Sr$_3$BiN (P6$_3$/mmc) by ML-r²SCAN+rVV10 shifted to the HSE06 gap -> direct absorption at 589 nm 14.2 per μm
Mg(VO)$_2$(PO$_4$)$_2$ (C2/m), at 300 K by ML-r²SCAN+U -> isochoric heat capacity 2.30 MJ/(m³ K)
Hf$_2$Cu$_2$Zn$_3$ (Cmcm) by ML-r²SCAN -> density 10.3 g/cm³
Ti$_4$RhIr$_2$ (R-3m) by ML-r²SCAN -> resistivity times mean free path 14.5 ×10⁻¹⁶ Ω m²
Y3NiAl3 (C2/m) by ML-r²SCAN -> elastic constant (C66) 42.9 GPa
K$_{11}$P$_{16}$ (P-4m2) by ML-r²SCAN -> elastic constant (C13) 10 GPa
Mg$_2$ScPt$_4$Si$_3$ (P-4m2) by ML-r²SCAN -> resistivity times mean free path along worst axis 25.9 ×10⁻¹⁶ Ω m²
SmRuSn (Pnma) by ML-r²SCAN -> elastic constant (C66) 48.4 GPa
LaCdAsS$_3$ (Pnma) by ML-r²SCAN+SOC -> r2SCAN gap with the coupling 1.46 eV
Y$_6$In$_3$Ge$_3$AsSe$_5$ (P-1) by ML-r²SCAN+rVV10 -> vibrational free energy (100 K) 19.3 meV/atom
NaMgRhF$_6$ (P-31c), at 300 K by ML-r²SCAN -> median speed (heat carriers) 2.38 km/s
Ga$_2$Cu$_{10}$Ni$_6$Sn$_3$Pd$_9$ (P4/mmm) by ML-r²SCAN -> resistivity times mean free path 13.7 ×10⁻¹⁶ Ω m²